Crystal, Theory, Remark, Predicted Tauc band gap [eV]
non-crystalline silicon lanthanum oxynitride (Si0.55La0.45O0.71N0.71), ML-r2SCAN with HSE06's shift, a learned potential made the glass; this method failed a lab check, 4.0
amorphous Hf53Cu28Zr10As9 oxide, ML-r2SCAN with HSE06's shift, a learned potential made the glass; this method failed a lab check, 4.4
amorphous Zr37Si26B22Al15 oxynitride with 24% N, ML-r2SCAN with HSE06's shift, a learned potential made the glass; this method failed a lab check, 4.1
non-crystalline silicon hafnium oxynitride (Si0.69Hf0.31O0.444N1.037), ML-r2SCAN with HSE06's shift, a learned potential made the glass; this method failed a lab check, 3.8
amorphous Si69Hf22Ba9 oxide, ML-r2SCAN with HSE06's shift, a learned potential made the glass; this method failed a lab check, 6.3
non-crystalline hafnium zirconium gallium oxynitride (Hf0.55Zr0.3Ga0.15O1.261N0.443), ML-r2SCAN with HSE06's shift, a learned potential made the glass; this method failed a lab check, 3.6
non-crystalline Se0.67As0.2Sb0.13, ML-r2SCAN with HSE06's shift, a learned potential made the glass; this method failed a lab check, 1.4
non-crystalline Se0.77In0.18Te0.05, ML-r2SCAN with HSE06's shift, a learned potential made the glass; this method failed a lab check, 1.2
non-crystalline silicon aluminum oxynitride (Si0.93Al0.07O1.429N0.357), ML-r2SCAN with HSE06's shift, a learned potential made the glass; this method failed a lab check, 5.9
non-crystalline silicon boron aluminum oxynitride (Si0.72B0.21Al0.07O1.399N0.307), ML-r2SCAN with HSE06's shift, a learned potential made the glass; this method failed a lab check, 6.0
non-crystalline Nb0.54Al0.26Mg0.14Si0.06O2, ML-r2SCAN with HSE06's shift, a learned potential made the glass; this method failed a lab check, 4.4
non-crystalline hafnium zirconium oxynitride (Hf0.68Zr0.32O0.898N0.735), ML-r2SCAN with HSE06's shift, a learned potential made the glass; this method failed a lab check, 3.2